README: all listed values are machine-learned estimates of what the stated method would give and should not be cited as calculations or measurements. Some random noise has been added.

Based on estimated hybrid DFT (HSE06), the E_bind for neutral pair from neutral constituents (energy released on pairing) for Ni on In's site next to interstitial Zn in bixbyite In2O3 (Ia-3) is estimated at about 2.0 eV.
The estimated hybrid DFT (HSE06) value of the binding energy (positive if they attract) (between neutral defects) for a complex of sulfur in an interstitial position and cadmium at the germanium position in rutile germanium(IV) oxide (P4$_{2}$/mnm, no. 136) is 3.5 eV.
Estimated binding energy of the complex (neutral defects, > 0 is attractive) for P on Zn's site next to interstitial Au in zinc-blende ZnSe (F-43m) (estimated hybrid DFT (HSE06)): 2.38 eV.
Property: binding energy for neutral pair from neutral constituents (isolated defects minus complex); system: the vacancy–tellurium complex (V_{F}–Te_{F}) in CaF2 (Fm-3m); estimated hybrid DFT (HSE06) value: 4.0 eV.
The complex binding energy (positive = bound) for neutral defects for Sb on O's site next to interstitial S in cubic Y2O3 (Ia-3), according to estimated hybrid DFT (HSE06), is 1.8 eV.
